Estimates for ideal, clean interfaces

monoclinic MoO2(100) covered by hexagonal Nb2AlC(0001)
functional: surrogate r2SCAN+rVV10
work of separation: 3.29 J/m²

orthorhombic MgB4(101) covered by hexagonal YCu5(11-21)
functional: surrogate r2SCAN+rVV10
remark: this method failed a lab check: work of separation
work of separation: 2.74 J/m²

tetragonal WSi2(001) covered by cubic VN(100)
functional: surrogate r2SCAN+rVV10
work of separation: 1.97 J/m²

tetragonal CsAgO(110) covered by cubic SrMg(100)
functional: surrogate r2SCAN+rVV10
remark: this method failed a lab check: work of separation
work of separation: 0.88 J/m²